# Machine-learning estimates for materials that may not exist

C3H10N2O3 in P21/c by ML-r2SCAN+rVV10 → hole effective mass m<sub>p</sub>* 9.3 m_e
melt-quenched amorphous SiSbSe (atomic ratio Si:Sb:Se = 17:12:71) by an ML model of a learned potential → ρ 3.95 g/cc
MgGe(SeO<sub>4</sub>)<sub>2</sub> in No. 119 by ML-r2SCAN+U → electron band mass 0.51 m_e
LaAl0.75Sc0.25O3/LaAl0.5In0.5O3 on SrTi0.25Ge0.75O3(001) by an ML model of a dielectric-dependent hybrid with spin–orbit coupling (remark: this method failed a lab check) → hole barrier from the first layer into the second layer 0.11 eV
melt-quenched amorphous Si<sub>22.7</sub>Sr<sub>19.4</sub>O<sub>44</sub>N<sub>13.9</sub> by ML-r2SCAN (remark: a learned potential made the glass) → ΔE<sub>f</sub> -2.66 eV atom⁻¹
MgNb<sub>2</sub>Ir<sub>2</sub>(211) in No. 127 by ML-r2SCAN → WF 4.16 eV
cubic NaBr(110)/tetragonal Na<sub>2</sub>HgO<sub>2</sub>(110) junction, lattice match 2 by ML-r2SCAN+rVV10 (remark: this method failed a lab check) → interfacial work of separation 0.39 J m⁻²
CrIn<sub>15</sub>Si<sub>2</sub>Sn<sub>6</sub>Te<sub>8</sub> in No. 5 by ML-r2SCAN+rVV10 → predicted E<sub>gap</sub> 0.03 eV